Neural-network predictions (not calculations).

According to ML-r²SCAN+U and HSE06, Y2V2O7 (No. 227) has a static k value of 149.
At the ML-r²SCAN on a learned potential's paths level, Al migration by the vacancy mechanism in KAlSnAsO6 (I41/amd) (charge: 3, path: the easiest) shows an activation barrier for hopping of 2.46 eV.
At the ML-r²SCAN level, Li3Ga2N3 (No. 156) (temp. 300 K) shows a monoisotopic lattice thermal conductivity of 13.0 W m⁻¹ K⁻¹.
At the ML-r²SCAN+rVV10 level, melt-quenched amorphous Te-Si-In (28 at.% Si and 16 at.% In, balance Te) (remark: a learned potential made the glass) shows a Young modulus of 23.8 GPa.
According to ML-r²SCAN+U, La2CdMnO6 (R3) has a K0 of 146 GPa.
At the ML-r²SCAN level, amorphous La45Si42Ti13 oxide (remark: a learned potential made the glass) shows a predicted band gap including tail states of 3.69 eV.
According to ML-HSE06+SOC, In0.6875Ga0.3125P/AlP on InP(001) (remark: this method failed a lab check) has a VBO (In0.6875Ga0.3125P relative to AlP) of 0.26 eV.
At the ML-r²SCAN level, Sc10Tl6Sn2Bi2O31 (0 0 1) (No. 6) (from the bulk band edges) shows an ionization potential (IP) of 5.92 eV.
At the ML model of a dielectric-dependent hybrid+SOC level, the SrSn0.75Ti0.25O3–NaSbO3 heterointerface, strained to BaSn0.5Ti0.5O3 (001) (remark: this method failed a lab check) shows a CBO (NaSbO3 relative to SrSn0.75Ti0.25O3) of -2.63 eV.
At the ML-r²SCAN+D3 level, melt-quenched amorphous Te-Ge-Se (28 at.% Ge and 8 at.% Se, balance Te) (remark: a learned potential made the glass) shows an energy of formation per atom of 0.04 eV per atom.
According to ML-r²SCAN+rVV10 with HSE06 band edges, the Rh(111)/ML WSSe (S side down) junction (remark: this method failed a lab check) has an n-type barrier height of 0.80 eV.
According to ML-r²SCAN, C19H15N3OS (1 1 -1) (No. 4) (from the bulk band edges) has an ionization potential (IP) of 5.37 eV.